Estimates, from a fitted model

Columns: ML-estimated atomic volume [Å³]; ML-estimated Debye θ [K]; ML-estimated elastic modulus [GPa]; ML-estimated ΔH_f [eV/at.]
HgBNS: 17.9 185 41.9 -0.30
TlScBP2HO9: 12.4 401 81 -2.53
As0.06P1.94O3 (space group Fd-3m): 16.1 255 21.1 -1.81
Ca2Be5Si8O22F2: 11.4 689 155 -3.27
RbCo3P3O10Br4: 18.0 277 47.1 -1.88
KIn0.2Fe0.8O2 (potassium indium iron oxide): 15.3 381 79 -1.79
Sr1.85Ba0.15Fe0.47Ni0.5Te0.94O6: 12.7 412 147 -2.30
Sb2IrSe8Te2O2F12: 20 171 25.4 -1.35